## amorphous SiO2/HfO2 with an oxide layer of 75% Tl and 25% Y
ML-DFT-r2SCAN results
remark: a learned potential made the glass; this method failed a lab check; the HfO2 is largely crystalline
threshold-voltage change (ΔV_TH): -1.024 V

## La₂Ni₃/β-Ga₂O₃(001) contact
ML-r2SCAN with HSE06 band edges results
remark: this method failed a lab check
n-SBH: -0.09 eV

## CoNbO₄ (space group No. 18)
ML-HSE06, on the structure from r2SCAN+U results
ε_∞: 6.49

## Y₅Al₃Te₂O₈ (space group No. 136)
ML-DFT-r2SCAN results
compression modulus: 118 GPa